{"compound": "6H silicon carbide (0001)B/cubic ruthenium aluminide (110)", "method": "ML-r2SCAN+rVV10", "remark": "this method failed a lab check", "ideal work of separation [J/m^2]": 4.28}
{"compound": "cubic ScPd3(100)/trigonal silica(10-11), fit 2", "method": "ML-r2SCAN+rVV10", "remark": "this method failed a lab check", "ideal work of separation [J/m^2]": 2.60}
{"compound": "loellingite iron diarsenide (010)/cubic ScNiBi(110)", "method": "ML-r2SCAN+rVV10", "remark": "this method failed a lab check", "ideal work of separation [J/m^2]": 1.93}
{"compound": "face-centered cubic platinum(111)/orthorhombic copper antimony disulfide (001)", "method": "ML-r2SCAN+rVV10", "remark": "this method failed a lab check", "ideal work of separation [J/m^2]": 1.72}